Estimated by a model fitted to DFT

With surrogate HSE06, we obtain for a nearest-neighbor Li_Ga–N_i pair in hexagonal gallium nitride (remark: shallow levels aren't counted) a transition level above valence band (+2/+1) of 0.57 eV. With surrogate HSE06, we obtain for I on Si's site next to S on C's site in 3C-SiC (F-43m) (remark: shallow levels aren't counted) a transition level above valence band (+2/+1) of 1.61 eV. With ML-HSE06, we obtain for Al on Sr's site next to Be on Sr's site in tetragonal SrTiO3 (I4/mcm) (remark: shallow levels aren't counted) a transition level above valence band (+2/+1) of 0.44 eV. Calculations on a nearest-neighbor Se_Si–F_i pair in zinc-blende SiGe (F-43m) (an ordered alloy) with ML-HSE06 (remark: shallow levels aren't counted) yield a transition level above valence band (0/-1) of 0.96 eV.